Estimates for ideal, clean interfaces

When a BaSnO<sub>3</sub>(100)/PtP<sub>2</sub>(100) stack is calculated with surrogate r²SCAN+rVV10, the work per unit area to separate the interface into two free surfaces is 1.42 J m⁻².
When Zn(0001) on B-ended ReB2(0001) (rhenium diboride structure) is calculated with surrogate r²SCAN+rVV10 (remark: this method has passed no lab check, and failed one on pairs that react), the reversible work per unit area to separate the interface into two free surfaces is 1.21 J m⁻².
When a CoPt(101)/YPO<sub>4</sub>(100) stack is calculated with surrogate r²SCAN+rVV10 (remark: this method failed a lab check: work of separation), the work per unit area to separate the interface into two free surfaces is 0.65 J m⁻².
We ran surrogate r²SCAN+rVV10 on a Cd(10-10)/TaNi<sub>3</sub>(010) stack and found that its work per unit area to separate the interface into two free surfaces is 3.14 J m⁻².
We ran surrogate r²SCAN+rVV10 on a V<sub>3</sub>Sn(100)/RbAlF<sub>4</sub>(001) stack (remark: this method failed a lab check: work of separation) and found that its work per unit area to separate the interface into two free surfaces is 0.18 J m⁻².
When a SrN<sub>2</sub>O<sub>6</sub>(100)/NaMgF<sub>3</sub>(101) stack is calculated with surrogate r²SCAN+rVV10, the work per unit area to separate the interface into two free surfaces is 0.66 J m⁻².
When an AcH<sub>2</sub>(111)/SrCuAs(0001) stack is calculated with surrogate r²SCAN+rVV10 (remark: this method failed a lab check: work of separation), the work per unit area to separate the interface into two free surfaces is 0.53 J m⁻².
When a ThTe(100)/Ga<sub>2</sub>AsP(112) [zincblende (110)] stack is calculated with surrogate r²SCAN+rVV10 (remark: this method failed a lab check: work of separation), the work per unit area to separate the interface into two free surfaces is 2.57 J m⁻².
When a CuSe<sub>2</sub>(010)/SnS<sub>2</sub>(0001) stack is calculated with surrogate r²SCAN+rVV10 (remark: this method failed a lab check: work of separation), the work per unit area to separate the interface into two free surfaces is 0.25 J m⁻².
We ran surrogate r²SCAN+rVV10 on I41md TaAs(103) on Fd-3m ZrMo2(110) and found that its work per unit area to separate the interface into two free surfaces is 3.5 J m⁻².
We ran surrogate r²SCAN+rVV10 on a Mo<sub>2</sub>C(101)/ScAl<sub>3</sub>(110) stack and found that its work per unit area to separate the interface into two free surfaces is 4 J m⁻².
We ran surrogate r²SCAN+rVV10 on a Ti<sub>3</sub>Al(10-10)/WC(10-11) stack and found that its work per unit area to separate the interface into two free surfaces is 4.92 J m⁻².
When R-3c Zr3O(10-11) on I-4 Cu2ZnSnS4(100) is calculated with surrogate r²SCAN+rVV10 (remark: this method failed a lab check: work of separation), the work per unit area to separate the interface into two free surfaces is 3.48 J m⁻².
When a KErTe<sub>2</sub>(10-14)/ScPtSb(110) stack is calculated with surrogate r²SCAN+rVV10, the work per unit area to separate the interface into two free surfaces is 0.92 J m⁻².
When a SrO(100)/ZnF<sub>2</sub>(100) stack is calculated with surrogate r²SCAN+rVV10, the work per unit area to separate the interface into two free surfaces is 0.68 J m⁻².
We ran surrogate r²SCAN+rVV10 on a PtSi(011)/ScAl<sub>3</sub>(110) stack and found that its work per unit area to separate the interface into two free surfaces is 2.53 J m⁻².